Output of a DFT surrogate for possibly hypothetical materials

Task: estimate the ML-r²SCAN result for MnIrCuN in F-43m.
Answer: ε$_1$ at 633 nm 1

Task: estimate the ML-r²SCAN result for La2Cu3CaIn4 in P-4m2.
Answer: ε$_1$ at 633 nm -5

Task: estimate the ML-r²SCAN result for AgAl$_2$CaZn$_2$ in P-3m1.
Answer: ε$_1$ at 633 nm -7

Q: What does ML-r²SCAN give for La3RuAl3Sn2 in P-62m?
A: The ε$_1$ at 633 nm is 10.

Task: estimate the ML-r²SCAN result for CaGa$_2$Mg$_4$ in P4$_2$/mnm.
Answer: ε$_1$ at 633 nm -14

Q: What does ML-r²SCAN give for Ag$_3$Ge in Pm-3m?
A: The ε$_1$ at 633 nm is -17.

Q: What does ML-r²SCAN give for Al$_2$Hf$_2$Mn in P2$_1$/m?
A: The ε$_1$ at 633 nm is 3.

Q: What does ML-r²SCAN give for FeTa3Co4 in Pmmm?
A: The ε$_1$ at 633 nm is 12.

Q: What does ML-r²SCAN give for Zr4AlSiGePPd8 in P4mm?
A: The ε$_1$ at 633 nm is 3.

Task: estimate the ML-r²SCAN result for Ga$_2$Sc$_2$Zn in P1.
Answer: ε$_1$ at 633 nm 0

Q: What does ML-r²SCAN give for B$_2$Pd$_5$Sc$_2$Si in P4/mbm?
A: The ε$_1$ at 633 nm is -1.

Q: What does ML-r²SCAN give for Au$_4$Ba$_2$LiPt$_3$ in Pm?
A: The ε$_1$ at 633 nm is 2.